Estimated by a model fitted to DFT

Formula	Space group	System	Functional	Migration barrier [eV]
cubic cadmium(II) telluride	F-43m	interstitial vanadium diffusion, zinc-blende, q=+2	ML-r²SCAN	0.99
tetragonal hafnium(IV) silicate	I41/amd	interstitial Ar (Ar_i) diffusion, zircon-type, q=-2	estimated r²SCAN	0.62
SiC	F-43m	Fe migration by the vacancy mechanism, 3C, on C's site, paired with a vacancy of C, charge -2	surrogate HSE	4.49
tetragonal tin(II) oxide	P4/nmm	interstitial Pd (Pd_i) diffusion, tetragonal, q=+2	estimated r²SCAN	0.94
HfZrO4	Pc	As migration by the interstitial mechanism, ordered ferroelectric, charge +3	ML-r²SCAN	1.84
monoclinic gallia	C2/m	interstitial Ni (Ni_i) diffusion, β-phase, q=0	ML-predicted r²SCAN	0.33
monoclinic indium gallium zinc oxide	P2/m	interstitial vanadium diffusion, ordered crystalline, q=+3	ML-predicted r²SCAN	1.18
monoclinic zirconium oxide	P21/c	interstitial Sb (Sb_i) diffusion, monoclinic, q=+3	estimated r²SCAN	2.39